monoclinic ordered ScGa0.5Al0.5Te3(010) in Cm, monoclinic; ML-r²SCAN+rVV10; surface energy: 0.50 J/m^2
a-HfSiO4 covered by largely disordered Zr3Ti, with 2 O/nm² at the interface; ML-DFT (r2SCAN) (remark: a learned potential made the glass); ideal work of separation with unrelaxed surfaces: 2.98 J/m^2
non-crystalline As12Sb39Se49 (at.%); ML-r²SCAN+rVV10 (remark: a learned potential made the glass); mass per unit volume: 5.24 g/cm^3
tetragonal K2CaNpF8 in I-4m2, tetragonal; ML-DFT (r2SCAN); estimated electronic band gap: 1.82 eV
triclinic Zn16In8Si8BiP31 in P1, triclinic; ML-r²SCANh; formation enthalpy: -0.37 eV atom⁻¹
hexagonal La2Hg2Te(11-20) in P-6m2, hexagonal; ML-r²SCAN+rVV10; surface energy: 0.88 J/m^2
orthorhombic Y2ReC3 in Fmmm, orthorhombic; ML-DFT (r2SCAN); formation enthalpy: -0.38 eV atom⁻¹
YNi3 on top of AlGaN2(0001); ML-DFT (r2SCAN); interface energy per unit area: 0.92 J/m^2
Na2O(110) [Fm-3m] grown on NdSe2(100) [P2_1/c]; ML-r²SCAN+rVV10 (remark: this method failed a lab check); work of separation (WoS): 0.92 J/m^2
AgPdGe in Pbcm; ML-DFT (r2SCAN); modulus of elasticity in shear: 28.1 GPa
trigonal LaTiSbO6 in P312, trigonal, 300 K; ML-DFT (r2SCAN); kL (no isotope scattering): 5.2 W/(m·K)
tetragonal ordered Cd0.5Zn0.5S in P-4m2, tetragonal, gold dopant on a cadmium site; ML-DD-RSH-CAM (remark: further charges may be stable); donor level (+/0) above Ev: 0.76 eV
cubic Zn2HfO4 in Fd-3m, cubic; ML-DFT (r2SCAN); estimated electronic band gap: 3.24 eV
VIr3(110) [Pm-3m] grown on Bi2O2Te(103) [I4/mmm], coincidence cell 2; ML-r²SCAN+rVV10 (remark: this method failed a lab check); work of separation (WoS): 2.51 J/m^2
Au, dilute Cr dopant; ML-DFT (r2SCAN); ΔH_sol (elemental solute reference): -0.25 eV
TiN(001) bonded to Sr-terminated SrHfO3(101) (orthorhombic perovskite type); ML-r²SCAN+rVV10 with HSE06 band edges; electron barrier height: 1.23 eV